Estimates from a network trained on simulations for known or invented materials

When Cs2Ag12Te7 (P-3) is calculated with ML-DFT-r2SCAN, the static dielectric constant κ is 19.1.
We ran ML-r2SCAN and HSE06 on Li2Ba4(O2)5 (P2_1/c) and found that its static dielectric constant κ is 12.6.